## YbYAg2Sn2 [P3m1]
ML-r2SCAN results
opaque-surface solar absorptance α_sol: 47.9 %

## LaPdRhSi₂ [I4̄m2, #119]
ML-r2SCAN results
A_U: 1.22

## KH₂Ge₁₀O₈U₄ [P1̄, #2]
ML-r2SCAN results
A_U: 1.58

## SrCaTb₂Nd₂IrPt [R3̄m, #166]
ML-r2SCAN results
formation energy per atom including spin-orbit coupling: -0.54 eV/atom

## TiNiSn [F4̄3m, #216], at 300 kelvin
ML-r2SCAN results
heat-capacity-weighted anharmonic phonon linewidth as a percentage of frequency: 0.57

## Ca₈Au₂Bi [C2/m, #12]
ML-r2SCAN results
imaginary part of the interband dielectric function at 5 eV: 4.08

## La₁₅Mg₂Zn₃Au₄ [Pmmm, #47]
ML-r2SCAN results
electronic density of states at the Fermi level N(E_F): 1.00 per eV per atom

## SrTiSb₂O₈ [Cmmm, #65]
ML-HSE06 results
electronic polarizability volume: 18.4 Å³ per formula unit

## Fd-3m C(100) on Cmc21 ZrGeTe4(010)
ML-r2SCAN+rVV10 with HSE06 band edges results
E_c(C) - E_c(ZrGeTe₄): 3.41 eV

## TeSeBrNO [P2/c, #13], C_N
ML-r2SCAN+rVV10 with HSE06 band edges results
remark: further charges may be stable
transition level ε(-/0) measured down from the CBM: 1.45 eV

## Ca₇Sc₂ZnRh₁₆ [P2/c, #13]
ML-r2SCAN results
stiffness coefficient c12: 95 GPa

## RaHg2CdSe4 [I-42m]
ML-r2SCAN+rVV10 and r2SCAN results
maximum thickness-shear electromechanical coupling coefficient k²: 3.1 %

## Co₃Ir [P6₃/mmc, #194]
ML-r2SCAN results
small-sphere absorption in water over the 400–700 nm range: 9.00 μm²/μm³

## Sc₅Si₂Te₂ [Cmce, #64]
ML-r2SCAN results
resistivity × MFP along the best axis: 27.4 ×10⁻¹⁶ Ω m²

## H32PdC36N7Cl3 [P1]
ML-r2SCAN+SOC results
r2SCAN E_g w/ SOC: 2.34 eV

## Sc₃Co₃Sn₂Si [P6̄2m, #189]
ML-r2SCAN results
energy advantage of parallel spin alignment over the best alternative arrangement: -40 meV per magnetic atom

## Ca₂Pb₅ [C2/c, #15]
ML-r2SCAN results
imaginary part of the interband dielectric function at 2 eV: 18.9

## Zr₅Bi₂C₃(011̄2) slab [R3̄m, #166]
ML-r2SCAN results
mean in-plane tensile surface stress: 1.94 N/m

## BiSbSe₃ [P2₁/m, #11]
ML-HSE06 results
birefringence: 0.952

## NaAgN₂O₆ [C2/m, #12]
ML-r2SCAN shifted to the HSE06 gap results
direct absorption onset at α = 10 μm⁻¹: 5.18 eV

## CsBiZn₂Br₈ [R3̄, #148]
ML-r2SCAN+rVV10 shifted to the HSE06 gap results
Abbe number (ν_d): 14.5

## RbLuZnTe3 [Cmcm]
ML-r2SCAN+rVV10 results
Young's modulus E: 37.8 GPa

## Nb₂Rh₅Te [Pbam, #55]
ML-r2SCAN results
ρλ figure of merit along the worst transport axis: 32.6 ×10⁻¹⁶ Ω m²

## Ge–Te–Se glass (16 at.% Ge, 62 at.% Te and 22 at.% Se)
ML-r2SCAN+rVV10 results
remark: a learned potential made the glass
average bond length d_avg: 2.633 Å

## Mg₂Te₃O₈ [C2/c, #15]
ML-r2SCAN results
r2SCAN band gap without spin-orbit coupling: 4.01 eV

## NaAcI₄ [P2/m, #10]
ML-r2SCAN+SOC results
CB spin-splitting coefficient α: 0.0000 eV Å

## Heusler SmCu₂In
ML-r2SCAN results
optical dielectric constant (imaginary part, 633 nm): 18.1

## Y₉Mg₂₇V₂Pt₆Rh₆ [P4mm, #99]
ML-r2SCAN results
density of states at the Fermi level: 0.454 per eV per atom

## Ba₂₀H₂₀MnN₆S₁₀ [P1̄, #2]
ML-r2SCAN+rVV10 shifted to the HSE06 gap results
absorption coefficient at 589 nm from direct transitions: 0.0 per μm

## Ca₂YMg₁₅V₁₈ [I222, #23]
ML-r2SCAN results
ρ_calc: 3.46 g/cm³

## V₁₂NiSn₃ [Pmmm, #47]
ML-r2SCAN results
magnetic moment: 0.001 μB/atom

## K6Ni7Ag6P10Ru [Cm]
ML-r2SCAN results
reflectance at a wavelength of 633 nm: 41.9 %